Ga2 Na2 O3 (C2/m), interstitial O ($\mathrm{O_{i}}$) | ML-DD-RSH-CAM (remark: further charges may be stable) | transition level above valence band (+1/0) 1.43 eV